# Approximate values from a learned model (not first-principles results)

[ML-r2SCAN+rVV10 with HSE06 band edges] Pt(111) (Fm-3m)/Yb2O3(110) (Ia-3) contact (remark: this method failed a lab check): n-type Schottky barrier height = 1.93 eV
[ML-r2SCAN+rVV10 with HSE06 band edges] MnSb(10-10) (P6_3/mmc)/YInO3(11-20) (P6_3cm) contact (remark: this method failed a lab check): n-type Schottky barrier height = 0.36 eV
[ML-r2SCAN+rVV10 with HSE06 band edges] Mo2N(100) (I4_1/amd)/InSbS3(001) (Pnma) contact (remark: this method failed a lab check): n-type Schottky barrier height = 0.44 eV
[ML-r2SCAN+rVV10 with HSE06 band edges] Fm-3m HoAs(100) on I41/amd TiO2(101) (remark: this method failed a lab check; 4f levels left out): n-type Schottky barrier height = 0.16 eV
[ML-r2SCAN+rVV10 with HSE06 band edges] In(110) (I4/mmm)/Ar(100) (Fm-3m) contact (remark: this method failed a lab check): n-type Schottky barrier height = 3.29 eV
[ML-r2SCAN+rVV10 with HSE06 band edges] PdSi(101) (Pnma)/Ba4As2O(001) (I4/mmm) contact (remark: this method failed a lab check): n-type Schottky barrier height = 0.43 eV
[ML-r2SCAN+rVV10 with HSE06 band edges] CuAl2(110) (I4/mcm)/AlGaN2(010) (Pmc2_1) [wurtzite (10-10)] contact (remark: this method failed a lab check): n-type Schottky barrier height = 1.88 eV
[ML-r2SCAN+rVV10 with HSE06 band edges] P42/mnm IrO2(110) on I41/amd YPO4(110) (remark: this method failed a lab check): n-type Schottky barrier height = 4.78 eV
[ML-r2SCAN+rVV10 with HSE06 band edges] ZrRu(110) (Pm-3m)/InN(10-10) (P6_3mc) contact (remark: this method failed a lab check): n-type Schottky barrier height = -0.76 eV
[ML-r2SCAN+rVV10 with HSE06 band edges] Ir(100) (Fm-3m)/CaSnO3(100) (Pnma) contact (remark: this method failed a lab check): n-type Schottky barrier height = 0.89 eV
[ML-r2SCAN+rVV10 with HSE06 band edges] HfH2(101) (I4/mmm)/Ge4As2Te7(0001) (R-3m) contact (remark: this method failed a lab check): n-type Schottky barrier height = -0.03 eV
[ML-r2SCAN+rVV10 with HSE06 band edges] Pm-3m BaNbO3(111) on C2/m As2Te3(100) (remark: this method failed a lab check): n-type Schottky barrier height = 0.13 eV
[ML-r2SCAN+rVV10 with HSE06 band edges] Ir2P(111) (Fm-3m)/Y3Al5O12(100) (Ia-3d) contact (remark: this method failed a lab check): n-type Schottky barrier height = 2.75 eV
[ML-r2SCAN+rVV10 with HSE06 band edges] Ti2O(01-11) (P-3m1)/C(111) (Fd-3m) contact (remark: this method failed a lab check): n-type Schottky barrier height = 4.31 eV
[ML-r2SCAN+rVV10 with HSE06 band edges] Fm-3m Ca(111) on P-3m1 Pr2O3(0001) (remark: this method failed a lab check; 4f levels left out): n-type Schottky barrier height = 0.78 eV
[ML-r2SCAN+rVV10 with HSE06 band edges] P-3m1 Sc2C(01-11) on Pm-3m RbGeI3(100) (remark: this method failed a lab check): n-type Schottky barrier height = 0.29 eV
[ML-r2SCAN+rVV10 with HSE06 band edges] Pnnm CrB4(101) on I4/mmm Bi2O2Te(103) (remark: this method failed a lab check): n-type Schottky barrier height = -0.45 eV
[ML-r2SCAN+rVV10 with HSE06 band edges] I4/mcm Zr2Si(211) on Pm-3m TlCl(100) (remark: this method failed a lab check): n-type Schottky barrier height = 0.13 eV
[ML-r2SCAN+rVV10 with HSE06 band edges] Na(110) (Im-3m)/MgSiAs2(001) (I-42d) contact (remark: this method failed a lab check): n-type Schottky barrier height = 0.72 eV
[ML-r2SCAN+rVV10 with HSE06 band edges] ZrSi2(010) (Cmcm)/LaAlO3(10-14) (R-3c) contact (remark: this method failed a lab check): n-type Schottky barrier height = 1.07 eV
[ML-r2SCAN+rVV10 with HSE06 band edges] Pm-3m ThTe(100) on P21/c NdS2(100) (remark: this method failed a lab check; 4f levels left out): n-type Schottky barrier height = -0.50 eV
[ML-r2SCAN+rVV10 with HSE06 band edges] IrO2(100) (P4_2/mnm)/Ba2TiSi2O8(100) (P4bm) contact (remark: this method failed a lab check): n-type Schottky barrier height = 2.45 eV
[ML-r2SCAN+rVV10 with HSE06 band edges] MoB(001) (I4_1/amd)/KMgF3(110) (Pm-3m) contact (remark: this method failed a lab check): n-type Schottky barrier height = 3.11 eV
[ML-r2SCAN+rVV10 with HSE06 band edges] ZrGe2(021) (Cmcm)/La2O2S(0001) (P-3m1) contact (remark: this method failed a lab check): n-type Schottky barrier height = 1.48 eV
[ML-r2SCAN+rVV10 with HSE06 band edges] CuTe(001) (Pmmn)/MgTe2(100) (Pa-3) contact (remark: this method failed a lab check): n-type Schottky barrier height = 1.04 eV
[ML-r2SCAN+rVV10 with HSE06 band edges] Pd4S(100) (P-42_1c)/TiO2(112) (I4_1/amd) contact (remark: this method failed a lab check): n-type Schottky barrier height = 0.36 eV
[ML-r2SCAN+rVV10 with HSE06 band edges] Ti(0001) (P6_3/mmc)/Ba2BiSbO6(10-14) (R-3) contact (remark: this method failed a lab check): n-type Schottky barrier height = 0.57 eV
[ML-r2SCAN+rVV10 with HSE06 band edges] Co2MnSi(110) (Fm-3m)/InAs(100) (F-43m) contact (remark: this method failed a lab check): n-type Schottky barrier height = -0.11 eV
[ML-r2SCAN+rVV10 with HSE06 band edges] Cu(100) (Fm-3m)/PbZrO3(001) (Pbam) contact (remark: this method failed a lab check): n-type Schottky barrier height = 0.83 eV
[ML-r2SCAN+rVV10 with HSE06 band edges] Y4C5(100) (Pbam)/BaTiO3(100) (P4mm) contact, fit 2 (remark: this method failed a lab check): n-type Schottky barrier height = 0.06 eV
[ML-r2SCAN+rVV10 with HSE06 band edges] Ta4N5(100) (I4/m)/ScNbO4(010) (P2/c) contact (remark: this method failed a lab check): n-type Schottky barrier height = 0.66 eV
[ML-r2SCAN+rVV10 with HSE06 band edges] P63/mmc Ti2GaC(0001) on I-42m Cu2ZnGeSe4(001) (remark: this method failed a lab check): n-type Schottky barrier height = 0.36 eV